Approximate values: calculated results with some random noise added.

Within the approximate DFT (r2SCAN) approximation, the barrier to long-range migration in three dimensions for migration of the Zn_Zr–v_Zr pair in zirconium nitride (ZrN) (Fm-3m, rock-salt) (remark: The lowest form has the vacancy as far from the guest as the definition allows, so they may repel, and be kept together only by the definition) takes the value about 3.72 eV.
In the approximate DFT (r2SCAN) description of migration of the Cl_Te–v_Te pair in cadmium telluride (CdTe) (F-43m, zinc-blende, q=+3) (remark: The guest and the vacancy have formal charges of one sign, so they may repel, and be kept together only by the definition; The lowest form's or the saddle's largest moves, in the smaller cell and then in HSE06, add up to over 0.8 Å, so HSE06's value is less sure), the barrier to long-range migration in three dimensions is 1.51 eV.
The value we adopt for the approximate DFT (r2SCAN) barrier to long-range migration in three dimensions of He diffusing interstitially in gallium phosphide (GaP) (F-43m, zinc-blende, q=0) is 0.66 eV.
In the case of Si migration by the vacancy mechanism in BAs (F-43m, zinc-blende, on B's site, paired with a vacancy of B, charge -2), the barrier to long-range migration in three dimensions from approximate DFT (r2SCAN) is 3.91 eV.
Estimated barrier to long-range migration in three dimensions for Cr migration by the interstitial mechanism in Cu2O (Pn-3m, cuprite, charge +1, unpaired electrons: 5) (remark: The search reached its limit of time before it had tried every likely hop, so a lower path is likelier than usual; In HSE06, in the smaller cell, the end of a hop relaxed to below the form that HSE06's barrier counts from, so that barrier may be too low by about 0.2 eV) (approximate hybrid DFT (HSE06)): about 0.63 eV.
At the approximate DFT (r2SCAN) level, the migration barrier in the (0 0 1) plane for Zn diffusing interstitially in molybdenum disulfide (MoS2) (P63/mmc, bulk 2H, q=0) is 0.91 eV.
The approximate DFT (r2SCAN) value of the migration barrier height along [0 1 0] for Ni diffusing interstitially in gallium oxide (Ga2O3) (C2/m, β-phase, q=+1, unpaired electrons: 1) is about 0.3 eV.
For migration of the Se_Si–v_Si pair in silicon (Si) (Fd-3m, diamond-cubic, q=0, unpaired electrons: 2) (remark: If the spin changes on the way, to 0 unpaired electrons, the barrier in r2SCAN could be as low as 2.00 eV; If the spin changes on the way, to 0 unpaired electrons, the barrier in HSE06 could be as low as 2.01 eV), the barrier to long-range migration in three dimensions at the approximate hybrid DFT (HSE06) level of theory is 2.45 eV.
